Machine-learning estimates, not calculations

[ML-estimated r2SCAN] 4H-SiC, +1 state of vacancy-mediated Re_C (V_C partner): kinetic barrier to long-range diffusion = 5.49 eV
[surrogate HSE06] low quartz (SiO2), one O atom in an interstitial position directly beside an extra Na atom between lattice sites: energy released by the reaction Na_i(+1) + O_i(-1) → Na_i–O_i(0) = 1.59 eV
[surrogate HSE06] hexagonal La2O3, C_La-C_O pair (remark: shallow levels aren't counted): ε(+3/+1) referenced to the valence band edge = 3.17 eV
[ML-estimated HSE06] zinc-blende GaSb, P on Ga's site next to interstitial Cl: binding energy for P_Ga(0) + Cl_i(-1) → P_Ga–Cl_i(-1) = 0.55 eV
[surrogate HSE06] monoclinic HfO2, Br on O's site next to Ta on Hf's site: complex binding energy with E_F at mid-gap = -0.17 eV
[ML-HSE06] rock-salt MgO, Sc_Mg substitutional defect and Li at an interstitial site on neighbouring sites (remark: shallow levels aren't counted): +1/0 charge-state transition energy above the VBM = 6.12 eV
[surrogate r2SCAN] ZrN (Fm-3m), Pt_N + V_N complex, rock-salt: migration barrier = 3.74 eV
[ML-predicted HSE06] Hf0.5Zr0.5O2 in hafnia's polar orthorhombic form, with Hf and Zr in alternate (001) planes, single S atom replacing O directly beside K occupying one Hf site: fixed-charge binding energy for K_Hf(-1) + S_O(+4) → K_Hf–S_O(+3) = 3.82 eV
[surrogate r2SCAN] AlAs (F-43m), Ca_Al + V_Al complex in the -4 charge state, zinc-blende: migration barrier = 2.12 eV
[ML-estimated HSE06] h-BN (P63/mmc), N replacing a B atom next to a Cu interstitial: reaction energy gain for N_B(0) + Cu_i(0) → N_B–Cu_i(0) = 2.57 eV
[ML-HSE06] bixbyite In2O3 (Ia-3), first-neighbour pair formed by P at a site normally held by In and Zr occupying one In site: charge-conserving binding energy for P_In(+2) + Zr_In(+1) → P_In–Zr_In(+3) = -0.23 eV
[surrogate HSE06] rutile SnO2, In_Sn substitution paired with S on the O site (remark: shallow levels aren't counted): CBM-referenced depth of ε(+1/-1) = 1.07 eV
[ML-predicted HSE06] diamond cubic Si, interstitial Co next to interstitial Cu: pair binding energy (Co_i(0) + Cu_i(0) → Co_i–Cu_i(0)) = 0.64 eV
[ML-estimated HSE06] wurtzite GaN (P63mc), Sr on Ga's site next to Y on Ga's site: association energy for Sr_Ga(+1) + Y_Ga(0) → Sr_Ga–Y_Ga(+1) = 0.07 eV
[ML-predicted HSE06] litharge-type SnO, Si on Sn's site next to interstitial Na: pair binding energy for a Fermi level at mid-gap = 0.2 eV
[ML-predicted HSE06] zinc-blende ZnSe (F-43m), S_Se-H_i pair (remark: shallow levels aren't counted): thermodynamic +1/-1 level above the valence band = 1.78 eV
[ML-HSE06] diamond, Pt on C's site next to interstitial Cu: complex binding energy for total charge -1 = 3.24 eV
[ML-predicted r2SCAN] Ga2O3 (C2/m), C hopping via vacancies, β-phase, on O's site, paired with a vacancy of O, charge +2: migration barrier = 2.35 eV
[surrogate HSE06] zinc-blende InP (F-43m), As on In's site next to a vacancy of In: Fermi-level-dependent binding energy at the valence band's top = 0.39 eV
[estimated HSE06] rutile GeO2, nearest-neighbour configuration of Ga on the Ge sublattice and a single Be atom replacing Ge: fixed-charge binding energy for Be_Ge(0) + Ga_Ge(-1) → Be_Ge–Ga_Ge(-1) = 0.36 eV
[estimated HSE06] wurtzite ZnO, one Cd atom in place of a host Zn atom and an interstitial Co atom side by side: defect-pair binding energy for Cd_Zn(+1) + Co_i(+2) → Cd_Zn–Co_i(+3) = -0.11 eV
[ML-predicted HSE06] 2H-MoS2 (P63/mmc), substitutional Ni on the Mo site next to Si on the Mo sublattice: binding energy for Ni_Mo(-1) + Si_Mo(-1) → Ni_Mo–Si_Mo(-2) = 0.21 eV
[ML-HSE06] monoclinic ZrO2, In_Zr substitutional defect next to F substituting for O (remark: shallow levels aren't counted): +1/0 ionization level above the VBM = 0.34 eV
[estimated r2SCAN] LaAlO3 (R-3c), Ta migration by the interstitial mechanism, rhombohedral, charge +3: kinetic barrier to long-range diffusion = 2.04 eV